1. amorphous Sn0.55In0.19Ge0.14Zn0.12O1.785: ML-r²SCAN with HSE06's shift (remark: a learned potential made the glass; this method failed a lab check) estimated Tauc gap 2.3 eV